Estimated by a model fitted to DFT

Compound & Space group & Case & Method & Remark & Result \\
\hline
3C-SiC & - & Pd on the C site paired with P on the C site & ML-estimated HSE06 & - & association energy (P$_{\mathrm{C}}$[1+] + Pd$_{\mathrm{C}}$[2+] → (P$_{\mathrm{C}}$-Pd$_{\mathrm{C}}$)[3+], energy released on pairing) -0.78 eV \\
ordered zinc blende In$_{0.5}$Ga$_{0.5}$As & #115 & H diffusing interstitially, singly negative & ML-r2SCAN & - & migration barrier 0.72 eV \\
wurtzite GaN & P63mc & Mn on Ga's site next to P on N's site & surrogate HSE06 & shallow levels aren't counted & charge-state transition level (0/1−) referenced to the VBM 2.12 eV \\
zinc blende ZnS & #216 & Sn on the Zn site paired with Cu on the Zn site & estimated HSE06 & - & association energy (Cu$_{\mathrm{Zn}}$[1−] + Sn$_{\mathrm{Zn}}$[0] → (Cu$_{\mathrm{Zn}}$-Sn$_{\mathrm{Zn}}$)[1−], energy released on pairing) 0.25 eV \\
wurtzite BeO & #186 & Ge diffusing interstitially, net charge 0 & estimated r2SCAN & - & migration barrier 1.04 eV \\
2H-WSe$_{2}$ & #194 & Zr on the W site paired with C on the Se site & ML-estimated HSE06 & - & association energy (neutral defects, energy released on pairing) 0.5 eV \\
zinc-blende GaAs & F-43m & Mo on Ga's site next to a vacancy of Ga & estimated HSE06 & shallow levels aren't counted & charge-state transition level (1−/2−) under the CBM 0.47 eV \\
GeO2 & P42/mnm & Mn migration by the interstitial mechanism, rutile, charge +2 & estimated r2SCAN & - & migration barrier 0.38 eV \\
C & #227 & Ni interstitial paired with a substitutional S impurity & ML-estimated HSE06 & - & association energy (E$_{F}$ = E$_{v}$ + E$_{g}$/2, energy released on pairing) 1.45 eV \\
2H-WS2 & P63/mmc & Ge on W's site next to Sr on W's site & surrogate HSE06 & shallow levels aren't counted & charge-state transition level (1−/2−) under the CBM 0.78 eV \\
cassiterite (SnO$_{2}$) & - & H interstitial paired with the Cu interstitial & estimated HSE06 & shallow levels aren't counted & charge-state transition level (2+/0) referenced to the VBM 2.78 eV \\
rhombohedral LaAlO$_{3}$ & #167 & Sc on the La site paired with Lu on the Al site & estimated HSE06 & - & association energy (Lu$_{\mathrm{Al}}$[1+] + Sc$_{\mathrm{La}}$[0] → (Lu$_{\mathrm{Al}}$-Sc$_{\mathrm{La}}$)[1+], energy released on pairing) 0.47 eV \\